A fitted model's guesses (not first-principles results):

Q: What does ML-r2SCAN on a learned potential's paths give for Fe interstitial migration in Fe4UP12 [Im-3, #204] (ion charge: 3, path: the easiest)?
A: The E_m is 2.0 eV.

Q: What does ML-r2SCAN+rVV10 on a learned potential's paths give for Se interstitial migration in PaZr2Se6 [P3m1, #156] (path: the easiest)?
A: The E_m is 0.5 eV.

Task: estimate the ML-r2SCAN on a learned potential's paths result for Zn interstitial migration in Zn4SeS3 [P-43m, #215] (ion charge: 2, path: the easiest).
Answer: E_m 0.6 eV

Task: estimate the ML-r2SCAN on a learned potential's paths result for Cu migration by the vacancy mechanism in Cu6AuGe [I4/mmm] (path: the easiest).
Answer: E_m 0.5 eV